- cubic GaIn4Ta in #216: ML-r2SCAN estimated VBM–CBM gap 0.00 eV
- orthorhombic Rb4Cu3H2As4O16 in #29: ML-r2SCAN estimated VBM–CBM gap 1.49 eV